Surrogate-model predictions

formula & space group & system & method & remark & result \\
\hline
4H-carborundum & P6$_3$mc & interstitial tin (Sn$_{\mathrm{i}}$) diffusion, q=-2 & ML-predicted DFT-HSE06 & - & migration barrier 2.13 eV \\
molybdenite (moly disulfide) & P6$_3$/mmc & Fe$_{\mathrm{i}}$-O$_{\mathrm{S}}$ associate & ML-DFT-HSE06 & - & binding energy (positive if they attract) (Fermi level at the valence band's top) 0.11 eV \\
2H-tungsten(IV) selenide & - & Lu$_{\mathrm{W}}$-Cl$_{\mathrm{Se}}$ associate & ML-predicted DFT-HSE06 & - & binding energy (positive if they attract) (Cl_Se(+1) + Lu_W(-1) → Cl_Se–Lu_W(0)) 1.12 eV \\
B1 magnesium monoxide & - & P$_{\mathrm{O}}$-B$_{\mathrm{Mg}}$ associate & ML-estimated DFT-HSE06 & shallow levels aren't counted & transition level below conduction band (+4/+2) 5.05 eV \\
2H-aluminium nitride & - & B$_{\mathrm{Al}}$-As$_{\mathrm{N}}$ associate & estimated DFT-HSE06 & - & binding energy (positive if they attract) (As_N(0) + B_Al(0) → As_N–B_Al(0)) 1.19 eV \\
monoclinic hafnium(IV) oxide & P2$_1$/c & I$_{\mathrm{O}}$-C$_{\mathrm{O}}$ associate & surrogate DFT-HSE06 & - & binding energy (positive if they attract) (C_O(+2) + I_O(+1) → C_O–I_O(+3)) 1.06 eV \\
B4 zinc monoxide & - & N$_{\mathrm{O}}$-Ca$_{\mathrm{Zn}}$ associate & surrogate DFT-HSE06 & shallow levels aren't counted & transition level above valence band (+4/+3) 0.01 eV \\
InGaZnO4 & P2/m & Re on Ga's site next to a vacancy of Ga, an ordered alloy & estimated DFT-HSE06 & shallow levels aren't counted & transition level above valence band (0/-1) 2.81 eV \\
alpha-quartz silicon(IV) oxide & P3$_2$21 & Li$_{\mathrm{i}}$-P$_{\mathrm{O}}$ associate & ML-predicted DFT-HSE06 & - & binding energy (positive if they attract) (Fermi level at mid-gap) 1.3 eV \\
HfSiO4 & I41/amd & P migration by the interstitial mechanism, zircon-type, charge +1 & ML-predicted DFT-HSE06 & - & migration barrier 1.18 eV \\
ZB gallium monoarsenide & - & Te$_{\mathrm{As}}$-Sb$_{\mathrm{Ga}}$ associate & estimated DFT-HSE06 & - & binding energy (positive if they attract) (Fermi level at the valence band's top) -0.92 eV \\
HfZrO4 & Pc & In on Hf's site next to interstitial H, an ordered alloy & ML-DFT-HSE06 & - & binding energy (positive if they attract) (In_Hf(-1) + H_i(-1) → In_Hf–H_i(-2)) 0.05 eV \\
diamond-cubic Ge & Fd-3m & Te on Ge's site next to Zn on Ge's site & surrogate DFT-HSE06 & - & binding energy (positive if they attract) (Te_Ge(+2) + Zn_Ge(-2) → Te_Ge–Zn_Ge(0)) 1.45 eV \\
tetragonal rutile tin(IV) oxide & - & Fe$_{\mathrm{i}}$-Cl$_{\mathrm{i}}$ associate & ML-predicted DFT-HSE06 & shallow levels aren't counted & transition level above valence band (+4/+3) 0.28 eV \\
wurtzite BeO & P63mc & In on Be's site next to Si on Be's site & ML-estimated DFT-HSE06 & - & binding energy (positive if they attract) (In_Be(+1) + Si_Be(0) → In_Be–Si_Be(+1)) 0.78 eV \\
tetragonal zirconium(IV) oxide & P4$_2$/nmc & silver–vacancy pair moving on the zirconium sublattice, q=-6 & ML-DFT-r2SCAN & - & migration barrier 2.56 eV \\